| crystal | symmetry | case | functional | energy to exchange two nearby atoms [eV] |
|---|---|---|---|---|
| tetragonal Ni<sub>4</sub>ScCa<sub>3</sub> | No. 123 | single Sc ↔ Ca site swap, charge: 0 | ML-DFT (r2SCAN) | 0.1 |